Surrogate-model predictions

K (100) [Im-3m]/CeO<sub>2</sub> (110) [Fm-3m] | ML-predicted r2SCAN+rVV10 (remark: this method failed a lab check: work of separation) | interface separation energy: 0.8 J m-2
TiC (100) [Fm-3m]/BN (0001) [P6<sub>3</sub>/mmc] | ML-predicted r2SCAN+rVV10 (remark: this method failed a lab check: work of separation) | interface separation energy: 0.4 J m-2
Pd (100) [Fm-3m]/Al (100) [Fm-3m] | ML-predicted r2SCAN+rVV10 | interface separation energy: 5.6 J m-2
YSi<sub>2</sub> (10-10) [P6/mmm]/NdSe<sub>2</sub> (100) [P2<sub>1</sub>/c] | ML-predicted r2SCAN+rVV10 (remark: this method failed a lab check: work of separation) | interface separation energy: 0.6 J m-2
ZnV<sub>2</sub>O<sub>6</sub> (001) [C2/m]/K<sub>2</sub>Pt (111) [Fm-3m] | ML-predicted r2SCAN+rVV10 | interface separation energy: 1 J m-2
As<sub>2</sub>Te<sub>3</sub> (001) [C2/m]/KLaTe<sub>2</sub> (0001) [R-3m] | ML-predicted r2SCAN+rVV10 | interface separation energy: 0.2 J m-2
LaMg<sub>3</sub> (110) [Fm-3m]/ZrB<sub>12</sub> (110) [Fm-3m] | ML-predicted r2SCAN+rVV10 | interface separation energy: 4 J m-2
Mo<sub>5</sub>Si<sub>3</sub> (110) [I4/mcm]/Rh<sub>2</sub>P (110) [Fm-3m] | ML-predicted r2SCAN+rVV10 | interface separation energy: 3.6 J m-2
BaI<sub>2</sub> (001) [Pnma]/CuGaSe<sub>2</sub> (101) [I-42d] | ML-predicted r2SCAN+rVV10 | interface separation energy: 0.3 J m-2
ZrO<sub>2</sub> (110) [P2<sub>1</sub>/c]/CaBr<sub>2</sub> (100) [Pnnm] | ML-predicted r2SCAN+rVV10 | interface separation energy: 0.5 J m-2
I4/mmm K2MgH4(001) on R-3 La4Ti3O12(0001) | ML-predicted r2SCAN+rVV10 | interface separation energy: 0.6 J m-2
La (001) deposited on Si<sub>2</sub>N<sub>2</sub>O (110) | ML-predicted r2SCAN+rVV10 (remark: this method failed its lab check) | work of interfacial separation per unit area: 2.5 J m-2
Co (10-10) [P6<sub>3</sub>/mmc]/SiO<sub>2</sub> (10-10) [P3<sub>2</sub>21] | ML-predicted r2SCAN+rVV10 (remark: this method failed a lab check: work of separation) | interface separation energy: 2.6 J m-2
ZrC (100) [Fm-3m]/BiScO<sub>3</sub> (010) [Cc] | ML-predicted r2SCAN+rVV10 (remark: this method failed a lab check: work of separation) | interface separation energy: 1.8 J m-2
NdGa<sub>2</sub> (10-12) [P6/mmm]/SrHfO<sub>3</sub> (010) [Pnma] | ML-predicted r2SCAN+rVV10 (remark: this method failed a lab check: work of separation) | interface separation energy: 1.8 J m-2
TiAl(101) on Pt-ended PtCoO2(0001) (delafossite structure) | ML-predicted r2SCAN+rVV10 (remark: this method has passed no lab check, and failed one on pairs that react) | work of interfacial separation per unit area: 6.5 J m-2
NiS (02-21) [R3m]/Mo<sub>3</sub>Ge (100) [Pm-3n] | ML-predicted r2SCAN+rVV10 | interface separation energy: 3.3 J m-2
TiN (100) [Fm-3m]/CuFeO<sub>2</sub> (01-12) [R-3m] | ML-predicted r2SCAN+rVV10 (remark: this method failed a lab check: work of separation) | interface separation energy: 2.1 J m-2
Cu<sub>6</sub>Sn<sub>5</sub> (001) [C2/c]/MgS (100) [Fm-3m] | ML-predicted r2SCAN+rVV10 (remark: this method failed a lab check: work of separation) | interface separation energy: 0.6 J m-2
Os(0001) on BaWO4(101) (scheelite structure) | ML-predicted r2SCAN+rVV10 (remark: this method failed a lab check: a work of adhesion's change between two substrates) | work of interfacial separation per unit area: 0.6 J m-2
TbPO<sub>4</sub> (110) [I4<sub>1</sub>/amd]/AlGaN<sub>2</sub> (110) [Pmc2<sub>1</sub>] [wurtzite (10-10)] | ML-predicted r2SCAN+rVV10 | interface separation energy: 1.3 J m-2
HgIn (10-14) [R-3m]/MoTe<sub>2</sub> (001) [P2<sub>1</sub>/m] | ML-predicted r2SCAN+rVV10 | interface separation energy: 0.6 J m-2
Hf<sub>5</sub>Ge<sub>3</sub> (0001) [P6<sub>3</sub>/mcm]/KNbO<sub>3</sub> (100) [Amm2] | ML-predicted r2SCAN+rVV10 (remark: this method failed a lab check: work of separation) | interface separation energy: 1.1 J m-2
TiB (001) [Pnma]/RuSb<sub>2</sub> (110) [Pnnm] | ML-predicted r2SCAN+rVV10 (remark: this method failed a lab check: work of separation) | interface separation energy: 2.4 J m-2